At the ML-r2SCAN level, the Mg1 O5 Ti2 (001) surface [P-1] (from the bulk band edges) shows an electron affinity χ of 3.8 eV. At the ML-r2SCAN level, the Ba1 F4 Mn1 (100) surface [Cmc2<sub>1</sub>] (from the bulk band edges) shows an electron affinity χ of 0.6 eV.